compound, space group, functional, remark, result
Pd (111)/YVO4 (110) stack, -, ML-r2SCAN+rVV10 with HSE06 band edges, -, n-SBH 0.76 eV
SbCl2F(011), P21/c, ML-r2SCAN+rVV10, -, ionization potential (IP) 7.60 eV
LiSc2TaN4, Fmm2, ML-DFT (r2SCAN), -, high-frequency dielectric constant ε∞ 9.1
"cubic Ta (110) deposited on cubic VH2 (110), lattice match 4", -, ML-r2SCAN+rVV10, this method failed a lab check, work of separation per unit area 3.86 J/m2